This document contains no calculations or measurements, only machine-learned estimates of what each named method would give. Some random noise has been added.

The surrogate r2SCAN+rVV10 functional places the relaxed work of separation (cost per unit area of detaching the film, with the impurity on the more favourable face) for 4H-structured SiC(11-20) covered first with an amount of P equivalent to 2/3 ML and then with Sn(100) (remark: this method failed its lab check) at 0.71 J m⁻².
The surrogate r2SCAN+rVV10 data give the relaxed separation work (lower of the values for leaving the impurity on the film or on the substrate) for a layer of Ag(111) on a substrate of ReB2(11-20) with 4.7e14 atoms/cm² of S sandwiched between them (remark: this method has passed no lab check, and failed one on pairs that react) as 1.1 J m⁻².
We report the surrogate r2SCAN+rVV10 relaxed work of separation (impurity left on the energetically preferred surface) for the interface between Au(111) and Mo-ended Mo3Si(001) containing 6.3 atoms of S per square nanometre (remark: this method has passed no lab check, and failed one on pairs that react) as about 0.5 J m⁻².
For MoB2(10-14) covered first with 10.0 atoms of N per square nanometre and then with Cu(111) (remark: this method has passed no lab check, and failed one on pairs that react), we find the surrogate r2SCAN+rVV10 work of separation (relaxed, with the impurity staying on whichever surface gives the lower energy) to be 2.7 J m⁻².
Result for the Rh(111)/LiF(001) interface after the addition of 1/4 ML of C (remark: not checked against measurements), surrogate DFT-r2SCAN level, relaxed interfacial work of separation: 0.1 J m⁻².
[surrogate DFT-r2SCAN] The relaxed work of separation (impurity left on the energetically preferred surface) for Na(110) on Sn-ended Zr2SnC(0001) with a sheet density of 5.6e14 O atoms per cm² where the two meet (remark: not checked against measurements) is 0.8 J m⁻².
For Mo2C(101) coated with Mo(110), with H at a dose of 5.9e14 cm^-2 at the boundary (remark: not checked against measurements), the relaxed film-substrate work of separation expected from surrogate DFT-r2SCAN is 3.28 J m⁻².
For the Nb(110)/BaF2(110) boundary decorated with C at 0.29 monolayer coverage (remark: this method failed a lab check: a work of adhesion's change between two substrates), we find the surrogate r2SCAN+rVV10 work of adhesion (energy per area to part the interface into relaxed surfaces, leaving the impurity where the energy is lower) to be 0.7 J m⁻².
When the Cr(110)/Sn-ended Zr2SnC(0001) interface after the addition of 12.2 O atoms per square nanometre (remark: not checked against measurements) is treated with surrogate DFT-r2SCAN, the relaxed separation work is about 0.7 J m⁻².
